Surrogate-model predictions

## diamond, nearest-neighbour pair of one Mn atom in an interstitial position and N at a site normally held by C
estimated HSE06 results
remark: shallow levels aren't counted
ε(+2/+1) above the valence band maximum: 1.04 eV

## bixbyite Y2O3, Cd substituting for Y with a single Hf atom replacing Y as its nearest neighbour
ML-predicted HSE06 results
remark: shallow levels aren't counted
transition level below conduction band (+1/0): 4.9 eV